## 2L-PtNCl
ML-r²SCAN+rVV10 results
remark: this method failed a lab check
separation work: 0.280 J m⁻²

## 2L-ErAsCl
ML-r²SCAN+rVV10 results
remark: this method failed a lab check
separation work: 0.297 J m⁻²

## 2L-RhSeCl
ML-r²SCAN+rVV10 results
remark: this method failed a lab check
separation work: 0.276 J m⁻²

## 2L-ThNBr
ML-r²SCAN+rVV10 results
remark: this method failed a lab check
separation work: 0.368 J m⁻²

## bilayer BiCl(OH)2 (group 62)
ML-r²SCAN+rVV10 results
remark: this method failed a lab check
separation work: 0.643 J m⁻²

## 2L-LiCrO<sub>2</sub>
ML-r²SCAN+rVV10 results
remark: this method failed a lab check
separation work: 0.425 J m⁻²

## 2L-VCl<sub>3</sub>
ML-r²SCAN+rVV10 results
remark: this method failed a lab check
separation work: 0.199 J m⁻²

## 2L-P<sub>2</sub>Te<sub>3</sub> (SG 2)
ML-r²SCAN+rVV10 results
remark: this method failed a lab check
separation work: 0.329 J m⁻²

## 2L-NiS
ML-r²SCAN+rVV10 results
remark: this method failed a lab check
separation work: 0.454 J m⁻²

## 2L-LiBrO<sub>2</sub>
ML-r²SCAN+rVV10 results
remark: this method failed a lab check
separation work: 0.321 J m⁻²

## 2L-SnF<sub>4</sub>
ML-r²SCAN+rVV10 results
remark: this method failed a lab check
separation work: 0.472 J m⁻²

## 2L-SeAs
ML-r²SCAN+rVV10 results
remark: this method failed a lab check
separation work: 0.299 J m⁻²

## 2L-SiAs<sub>2</sub>
ML-r²SCAN+rVV10 results
remark: this method failed a lab check
separation work: 0.291 J m⁻²

## 2L-FeB<sub>2</sub>Se<sub>6</sub>
ML-r²SCAN+rVV10 results
remark: this method failed a lab check
separation work: 0.313 J m⁻²

## 2L-GeS<sub>2</sub>
ML-r²SCAN+rVV10 results
remark: this method failed a lab check
separation work: 0.243 J m⁻²

## 2L-ZnSeO<sub>3</sub>(H<sub>2</sub>O)
ML-r²SCAN+rVV10 results
remark: this method failed a lab check
separation work: 0.267 J m⁻²

## 2L-AuS<sub>4</sub>I
ML-r²SCAN+rVV10 results
remark: this method failed a lab check
separation work: 0.256 J m⁻²

## 2L-AuI
ML-r²SCAN+rVV10 results
remark: this method failed a lab check
separation work: 0.262 J m⁻²

## bilayer ZrNbS4
ML-r²SCAN+rVV10 results
remark: this method failed a lab check
separation work: 0.328 J m⁻²

## 2L-Fe<sub>2</sub>S<sub>5</sub>
ML-r²SCAN+rVV10 results
remark: this method failed a lab check
separation work: 0.524 J m⁻²

## 2L-GeS
ML-r²SCAN+rVV10 results
remark: this method failed a lab check
separation work: 0.461 J m⁻²

## 2L-CaBi<sub>2</sub>O<sub>4</sub>
ML-r²SCAN+rVV10 results
remark: this method failed a lab check
separation work: 0.364 J m⁻²

## 2L-CaMgAs<sub>2</sub>Se<sub>6</sub>
ML-r²SCAN+rVV10 results
remark: this method failed a lab check
separation work: 0.245 J m⁻²

## 2L-TaMnSe<sub>5</sub>
ML-r²SCAN+rVV10 results
remark: this method failed a lab check
separation work: 0.361 J m⁻²

## 2L-As<sub>2</sub>O<sub>5</sub>
ML-r²SCAN+rVV10 results
remark: this method failed a lab check
separation work: 0.433 J m⁻²

## 2L-Sb<sub>4</sub>Te<sub>3</sub>Se<sub>3</sub>
ML-r²SCAN+rVV10 results
remark: this method failed a lab check
separation work: 0.310 J m⁻²

## 2L-Nb<sub>2</sub>CuSe<sub>4</sub>
ML-r²SCAN+rVV10 results
remark: this method failed a lab check
separation work: 0.402 J m⁻²

## 2L-VRhTe<sub>4</sub>
ML-r²SCAN+rVV10 results
remark: this method failed a lab check
separation work: 0.417 J m⁻²

## 2L-Cr<sub>3</sub>Se<sub>4</sub>
ML-r²SCAN+rVV10 results
remark: this method failed a lab check
separation work: 0.368 J m⁻²

## bilayer Nb2TiTe4
ML-r²SCAN+rVV10 results
remark: this method failed a lab check
separation work: 0.368 J m⁻²

## 2L-AlNH<sub>3</sub>F<sub>3</sub>
ML-r²SCAN+rVV10 results
remark: this method failed a lab check
separation work: 0.575 J m⁻²

## 2L-NbCoTe<sub>4</sub>
ML-r²SCAN+rVV10 results
remark: this method failed a lab check
separation work: 0.365 J m⁻²